These notes report only estimates from a machine-learned model of what the named methods would give, not calculations or measurements. Some random noise has been added.

What does ML-estimated HSE06 hybrid DFT give for the E$_{bind}$ (energy released on pairing) for neutral defects of the hydrogen-ruthenium pair (H$_{Ge}$–Ru$_{i}$) in zinc-blende Si$_{0.5}$Ge$_{0.5}$ (F$\bar{4}$3m, cubic, alloy in an ordered configuration)? 3.5 eV.
The relaxed separation energy per unit area for the Sb(0001)/Fe2P-type Pd$_2$Si(11$\bar{2}$1) stack with 1.1e15 sulfur atoms per square centimetre between the layers (remark: not checked against measurements), according to ML-estimated r2SCAN meta-GGA, is 0.19 J/m^2.
The predicted binding energy (positive if they attract) (between neutral defects) for Ni on the In site complexed with a Pd interstitial defect (Ni_In–Pd_i) in bixbyite diindium trioxide, using ML-estimated HSE06 hybrid DFT, is about 0.9 eV.
The ML-estimated r2SCAN meta-GGA segregation energy (energy change on moving the dopant from inside the semiconductor to its most stable interface site) for Na on Si(110) with a single copper interstitial at the interface (remark: an idealized interface) is -1.4 eV.
ML-estimated HSE06 hybrid DFT E_bind for neutral pair from neutral constituents (positive = bound) for a palladium interstitial paired with a silicon monovacancy in zinc-blende Si₀.₅Ge₀.₅ (F4̄3m, long-range-ordered alloy): 3.0 eV.
Property: interfacial segregation energy; system: an interface between PtIn$_2$ (relaxed from COD 9009697) and Ge(001) containing aluminum at an interstitial site (remark: an idealized interface); ML-estimated r2SCAN meta-GGA value: -2.4 eV.
Note that the ML-estimated HSE06 hybrid DFT binding energy (positive if they attract) (between neutral defects) for As on Ge's site next to interstitial Al in zinc-blende SiGe (F-43m, an ordered alloy) is 0.2 eV.
Note that the ML-estimated HSE06 hybrid DFT association energy (positive means attraction) for neutral pair from neutral constituents for the Ca_Al-Co_i complex in rhombohedral LaAlO3 is 5.0 eV.
Entry for the Ru(0001)/HfO$_2$(001) (baddeleyite type) interface after the addition of fluorine impurities at 7.6e14 cm⁻² (remark: not checked against measurements): ML-estimated r2SCAN meta-GGA relaxed film-substrate work of separation = about 1.7 J/m^2.
Note that the ML-estimated r2SCAN meta-GGA interfacial segregation energy for the Sc_i defect at the a-Sc$_{0.9}$Al$_{0.1}$O$_{1.5}$/Si(001) interface (remark: an idealized interface; a learned potential made the glass) is -3.2 eV.
Applied to the Cu–Sc complex (Cu$_{i}$–Sc$_{i}$) in zinc blende AsB, ML-estimated HSE06 hybrid DFT gives the E$_{bind}$ (energy cost of separating the pair) for neutral defects as 0.76 eV.
The ML-estimated r2SCAN meta-GGA data give the film-substrate work of separation (including relaxation, with the impurity remaining on the surface where it is more stable) for the Ni(111)-on-rock salt-type ZrN(110) interface carrying 5.6 nitrogen atoms per square nanometre (remark: not checked against measurements) as about 3.2 J/m^2.
